Estimates, from a fitted model

For each compound: ML-estimated thermal conductivity [W m⁻¹ K⁻¹]; ML-estimated Debye temperature [K]
Ba$_{0.11}$Sr$_{0.89}$SnO$_3$ = 3.47 515
Mo$_2$LaRbO$_8$ = 2.35 292
Ga$_4$K$_9$CsSe$_2$S$_9$ = 0.85 208
PdCl4 [C2/c] = 3.19 165
CsLiCl2 = 0.77 198
KLuW$_{1.9}$S$_{0.1}$O$_8$ = 2.84 300
ErBSe$_3$ [Pna2$_1$] = 1.60 230
PdTmAs [F$\bar{4}$3m] = 2.50 255
CrGeO$_3$ [R$\bar{3}$] = 8.5 515
caesium tellurate = 1.21 172
Rb$_3$BSe$_3$ = 0.76 133
Rb$_2$NaF$_3$ = 1.58 273
Pb$_{0.48}$Sn$_{0.52}$S = 0.51 199
Ga$_2$Ba$_3$Rb$_6$F$_{18}$ = 1.02 248
Tl4Si2SeS5 = 0.437 143
AgRbCl$_2$O$_4$ = 0.90 175
H$_3$RhC$_3$O$_6$ = 3.13 280
Al0.09Ga0.91As = 13.3 342
Y2Fe2Te5 = 1.23 186
Ti$_{1.007}$S$_{1.96}$Te$_{0.04}$ = 4.23 324
Na$_3$SbH$_8$O$_7$ = 1.40 352
Sc$_5$Nd$_3$O$_{12}$ = 3.85 549
HgSbS3 = 0.75 170
Ba$_{0.8}$Cd$_{0.2}$Ag$_2$SnSe$_4$ [I222] = 0.428 159
Li0.72Ag0.28InSe2 = 1.74 204
Tm$_4$Si$_4$Bi$_2$O$_{17}$ = 1.91 421
Pb0.76Sn0.24S = 0.65 199
Tl$_4$GdKTe$_2$O$_{10}$ = 0.96 225
CsBr$_{0.97}$H$_{0.03}$ = 0.72 143
Cu$_3$NbS$_{3.69}$Se$_{0.31}$ = 3.16 289
trititanium tetranitride = 7.1 768
Fe$_{0.95}$Yb$_{0.05}$BO$_3$ = 12.4 634